Values estimated by a neural network (not first-principles results):

At the ML-r²SCAN level, Fe2Si2N3H3F5 (C2/c) shows a vibrational free energy F_vib at T = 600 K of 39 meV/atom.

At the ML-r²SCAN+U level, Y2Mg6Ni8Pd2O21 (P-1) shows a largest sphere-integrated spin magnetic moment of 1.72 μB.

According to ML-r²SCAN+rVV10 and r²SCAN, GaSbSe3S (P1) has a h⁺ polaron binding energy of 26.5 meV.

According to ML-r²SCAN shifted to the HSE06 gap, Rb2SrTi2O6 (I4/mmm) has an ordinary refractive index at 589 nm of 2.05.